Rough figures, taken from calculations and perturbed at random.

What does approximate DFT-HSE06 give for the E_b (positive means attraction) for neutral pair from neutral constituents of Be on Ga's site next to interstitial Ga in beta-Ga2O3 (C2/m) (remark: Be_Ga–Ga_i(+2) has rearranged away from the named sites)? about 5.12 eV.
For Al on Si's site next to a vacancy of Si in diamond cubic Si (Fd-3m), the E_b (positive means attraction) for neutral pair from neutral constituents at the approximate DFT-HSE06 level of theory is 1.63 eV.
For the E_b (positive means attraction) for neutral pair from neutral constituents of the complex formed by Zn on the Ga site and S on the As site in cubic GaAs, approximate DFT-HSE06 yields about 1.41 eV.
The E_b (positive means attraction) for neutral pair from neutral constituents obtained with approximate DFT-HSE06 for Fe on Ga's site next to Zn on Ga's site in β-Ga2O3 (C2/m) is -0.01 eV.
The approximate DFT-HSE06 prediction for the E_b (positive means attraction) for neutral pair from neutral constituents of the complex formed by Sr on the La site and N on the O site in hexagonal La2O3 (remark: the host may rearrange around N_O–Sr_La(0)) is about 1.45 eV.
Turning to the complex formed by S on the O site and N on the O site in monoclinic Ga2O3, the approximate DFT-HSE06 E_b (positive means attraction) for neutral pair from neutral constituents amounts to -0.35 eV.
Evaluating the E_b (positive means attraction) for neutral pair from neutral constituents for N on O's site next to a vacancy of Y in cubic Y2O3 (Ia-3) with approximate DFT-HSE06 gives about 4.3 eV.
This section concerns the complex formed by Sc on the Si site and O on the C site in 4H-SiC, whose E_b (positive means attraction) for neutral pair from neutral constituents in approximate DFT-HSE06 is 3.55 eV.
The predicted E_b (positive means attraction) for neutral pair from neutral constituents for the complex formed by a P vacancy defect and Cd on the In site in zinc-blende InP (F-43m), using approximate DFT-HSE06, is 2.39 eV.
